Output of a DFT surrogate for real and hypothetical materials (not first-principles results):

BaPd3Al2 (Cmcm)
functional: ML-r2SCAN
lowest plasmon: 10.7 eV

Ba2Zn5 (R-3m)
functional: ML-r2SCAN
lowest plasmon: 9.6 eV

La$_3$RhSn (Cmcm, orthorhombic)
functional: ML-r2SCAN
lowest plasmon: 11.5 eV

Sr$_2$Te$_6$Zn$_3$ (P$\bar{6}$2m, hexagonal)
functional: ML-r2SCAN
lowest plasmon: 5.9 eV